Estimates, from a fitted model

For each compound: ML-estimated E_g [eV]; ML-estimated relative permittivity; ML-estimated atomic volume [Å³]; ML-estimated melting temperature [K]
Sr2Os2O7: 0.22, 24, 12.95, 1760
K3BiCl6: 3.42, 9, 30.5, 763
HfSi0.99Ge0.01O4: 7.71, 11, 10.71, 2191
Li2Ta4O11: 4.31, 30, 11.37, 1843
Rb4IrO4: 1.07, 9, 21.2, 1033
Na4PdS0.24O3.76: 1.68, 8, 13.79, 1043
Co0.2Sn0.8O2: 2.96, 13, 11.36, 1768
Ba3FeS4F: 1.48, 13, 25.4, 1552
K4Li0.9Na0.1IO6: 3.43, 9, 15.66, 1083
Na0.25K0.75GaS3: 2.82, 8, 24.9, 824
CsErCdS3: 3.22, 11, 27.7, 1483
Zn0.74S0.85Ga0.15P0.26: 2.52, 9, 20.1, 1492
La3TmSe6: 1.35, 21, 26.7, 1855
Al2CuSe4: 1.75, 9, 22.8, 1294
GaAs0.8Bi0.2 (F-43m): 0.51, 16, 24.2, 1104
Co2MoSeS7: 1.13, 10, 19.17, 977
Eu0.92Cd0.08ZrS3: 1.26, 29, 22.6, 1692
Ba3Sb4S9: 2.02, 27, 27.6, 1074
Sn2BiO1.9Se0.1I3: 1.54, 28, 29.8, 742
MgGaSiAs3: 1.82, 12, 22.9, 1182
Mo3H2O10: 3.27, 12, 12.40, 753
TlHg2GaTe4: 0.69, 27, 31.0, 820
CsZnInTe3: 1.86, 10, 37.2, 1029
CeTl2Ge2S7: 2.11, 15, 25.9, 1090
Ca3Se2.9Te0.1O10: 4.89, 9, 14.23, 1246
RbGaSb2Cl12: 3.02, 5.8, 30.1, 449
BaCONCl: 5.22, 7.9, 18.82, 991
GaP0.31Sb0.69: 1.02, 15, 25.6, 1063
Ca4Co2C4S5N6: 2.83, 9, 16.89, 1097
Rb0.1K0.9SbS2: 1.91, 18, 28.8, 793
Eu2FeRhS6: 0.74, 18, 19.72, 1446
Ga0.99Al0.01As: 1.44, 13, 22.7, 1440